Estimates, from a fitted model

For each compound: ML-estimated maximum zone-centre phonon frequency [wavenumbers]; ML-estimated linear coefficient of thermal expansion [10⁻⁶/K]; ML-estimated Debye temperature θ_D [K]; ML-estimated shear modulus [GPa]
Ca₀.₆₅Eu₀.₃₅In₆: 177 21 162 17
F3 O2 Sb2: 723 19 234 18
Fe1 Ge2 Lu1 S7: 439 10 261 22
Al1 Cu3 S3: 435 12 313 31
TlSn2Br5: 164 30 128 9
Eu1 H6 Mg2: 1498 15 448 32
RbAlSe2: 411 25 162 9
Cu1 H2 O8 Si3: 2279 8 464 30
F4̄3m Cd₀.₀₆Hg₀.₉₄Se: 169 4.6 148 15
CsGd(NH2)4: 3312 21 281 14
O10 Rb2 Ti3 Y2: 843 11 481 63
As1 F7 Ho1 Na1 S1: 725 23 251 15
Ag1 Br1 W2: 264 12 178 32
H2 Mo1 O4: 2399 27 316 16
K9 Mg6 O22 Sb3 Ti2: 722 15 485 52
Ba₀.₇₄Sr₀.₂₆GeAlH: 1190 15 316 33
Li14Mo2SN8: 875 20 568 45
Nd₀.₉₉₉Eu₀.₀₀₁VO₄: 874 4.6 394 45
F11 Sc3 Tl2: 518 15 308 29
Ga1 P1 Te3: 399 14 170 14
Tm₀.₆Gd₀.₄Fe₃B₄O₁₂: 1318 6.9 548 61
Nb₃Sb₀.₈Rh₀.₂: 275 8 343 80
Bi1 F1 Te1 (P3m1): 230 20 153 13
NdSc4Ga3O12: 730 7.9 563 80
PdAg(SO4)2: 1204 16 259 16
YbAlIr: 327 11 227 46
F1 K3 Se1: 229 30 266 15
B3 Co1 Eu1 O7: 1192 5.7 640 90
CoZn2O4: 652 10 449 53
V5.82In0.18O11: 755 11 605 76
Ca1 Ni1 Pt1: 250 13 267 53
LaO₀.₈₅F₀.₁₅BiSSe: 451 15 215 29